compound & functional & remark & result \\
\hline
Si$_{0.48}$Ta$_{0.36}$Mg$_{0.13}$Ti$_{0.03}$O$_x$ glass & ML-HSE06 hybrid DFT & a learned potential made the glass & predicted band gap including tail states 4.84 eV \\
Se$_{0.45}$Ge$_{0.37}$Sb$_{0.18}$ glass & ML-HSE06 hybrid DFT & a learned potential made the glass & predicted band gap E$_g$ excluding band-tail states 1.57 eV \\
amorphous Ga48La46Y6 oxide & ML-HSE06 hybrid DFT & a learned potential made the glass & predicted band gap including tail states 4.74 eV \\
amorphous S62La33Ta5 oxide & ML-HSE06 hybrid DFT & a learned potential made the glass & predicted band gap including tail states 5.47 eV \\